# Estimates from a network trained on simulations for materials that may not exist (not simulated directly)

At the ML-PBEsol level, Cu2SnTe3 [Cc] shows an electrical resistivity at 300 K of 60 μΩ-cm.
At the ML-PBEsol level, Ba1 La2 Mn3 O9 [P-3c1, trigonal] shows an electrical resistivity at 300 K of 36.9 μΩ-cm.
According to ML-r2SCAN, Ba2 Sn1 Zn2 [C2/c, monoclinic] has an electrical resistivity at 300 K of 125 μΩ-cm.
At the ML-r2SCAN level, CaFe8Ni12Ir2 [Immm] shows an electrical resistivity at 300 K of 16.1 μΩ-cm.